Neural-network predictions for real and hypothetical materials (not first-principles results)

Calculations on Ti_Se in Na₂MnSnSe₄ (space group I4̄) with ML-r2SCAN with HSE06 band edges (remark: further charges may be stable) yield a charge-state transition level (0/-) referenced to the VBM of 1.88 eV.